Calculated results with some random noise added

o-HfO2 (Pca21), Y in place of one Hf atom beside a N_O substitution by approximate HSE06 -> binding energy for all-neutral constituents 1.56 eV